A machine-learned model estimated all of the following values to approximate the stated functional; they are not calculations or measurements. Some random noise has been added.

For one W atom in an interstitial position at the interface of Si(110) with an overlayer of CaGe (remark: an idealized interface), the segregation energy (negative when the best interface site is more stable than a site inside the semiconductor) expected from ML-DFT (r2SCAN) is -1.63 eV.
If ML-DFT (r2SCAN) is used for substitutional Te on the Ge site where C₄₉-TiSi₂ meets Ge(110) (remark: an idealized interface), the resulting solute segregation energy (energy with the dopant at its preferred interface site less that with it in the semiconductor) is -2.62 eV.
With exchange and correlation described by ML-DFT (r2SCAN), the dopant segregation energy for Ga at a site normally held by Si at the interface that Si(111) forms with Ti₃Pt₅ (remark: an idealized interface) is -0.6 eV.
For reference, the ML-DFT (r2SCAN) energy of segregation (dopant at the optimal interface site minus dopant in the semiconductor) for one In atom in place of a host Si atom at the interface of ScGe on Si(110) (remark: an idealized interface) is -1.7 eV.
The table lists the ML-DFT (r2SCAN) segregation energy (negative when the best interface site is more stable than a site inside the semiconductor) for an interstitial Sc atom at the plane of contact between Pd and Si(100) (remark: an idealized interface) as -2.68 eV.
For interstitial H at the interface of V on SiGe(100) (remark: an idealized interface), we find the ML-DFT (r2SCAN) segregation energy per atom (most stable interface position minus a position inside the semiconductor) to be about -1.86 eV.
For an interstitial O atom placed at the ScSi-on-SiGe(100) interface (remark: an idealized interface), the ML-DFT (r2SCAN) dopant segregation energy is -2.36 eV.
For a system consisting of Al at a site normally held by Si at the interface of Si(110) with an overlayer of TaNi₂Ga (relaxed from COD 1522471) (remark: an idealized interface), the ML-DFT (r2SCAN) energy of segregation (dopant at the optimal interface site minus dopant in the semiconductor) is -1.24 eV.
The value we adopt for the ML-DFT (r2SCAN) segregation energy of the a-In₀.₉P₀.₁O₁.₆/Si(100) interface with the Li_i defect (remark: an idealized interface; a learned potential made the glass) is -2.18 eV.
Turning to a substitutional In atom at the interface between WNi₄ (relaxed from COD 1523560) and Si(100) (remark: an idealized interface), the ML-DFT (r2SCAN) segregation energy (final minus initial energy as the dopant leaves the semiconductor interior for the best interface site) amounts to -1.5 eV.
For the dopant segregation energy (positive if the dopant prefers the semiconductor interior to every interface site) of the a-Sc₀.₈Y₀.₂O₁.₅/Si(100) interface with B at a site normally held by Si (remark: an idealized interface; a learned potential made the glass), ML-DFT (r2SCAN) yields -0.48 eV.
The entry for a single Se atom replacing Si placed at the Os (hcp)-on-Si(111) interface (remark: an idealized interface) records the ML-DFT (r2SCAN) interface segregation energy (lowest-energy interface site minus semiconductor bulk site) as -1.5 eV.
ML-DFT (r2SCAN) predicts the interfacial segregation energy (energy at the preferred interface site, taking the semiconductor interior as zero) for Sb occupying one Ge site at the interface of Ge(100) with an overlayer of Zr₂Ag (remark: an idealized interface) to be -1.0 eV.
Q: What is the ML-DFT (r2SCAN) interface segregation energy (lowest-energy interface site minus semiconductor bulk site) for substitutional Be located at the Si(110)/PdGa₅ boundary (remark: an idealized interface)? A: about -1.35 eV.
The table lists the ML-DFT (r2SCAN) segregation energy for the Mo_i defect sitting between the La₅Si₃ film and the Ge(100) surface (remark: an idealized interface) as about -3.04 eV.
Using ML-DFT (r2SCAN), we find that the solute segregation energy (energy with the dopant at its preferred interface site less that with it in the semiconductor) for the PtGe (MnP type)/Si(111) interface with an extra Li atom between lattice sites (remark: an idealized interface) is about -0.5 eV.
